Machine-learning estimates, not calculations

crystal & space group & case & functional & result \\
\hline
monoclinic HfO2 & P21/c & Cr_i interstitial paired with an O_i interstitial & estimated HSE06 & energy lowering upon pairing, Cr_i(+4) + O_i(0) → Cr_i–O_i(+4) 0.42 eV \\
4H-SiC & P63mc & complex of antimony in place of one silicon atom and yttrium in place of one silicon atom & estimated HSE06 & fixed-charge binding energy (q = 0) 0.29 eV \\